Machine-learning estimates, not calculations

We ran estimated HSE06 on the (Si_Ga–Zr_Ga) defect complex in CuAu-type InGaAs2 (long-range-ordered alloy) and found that its binding energy (positive if they attract) (between neutral defects) is -0.25 eV.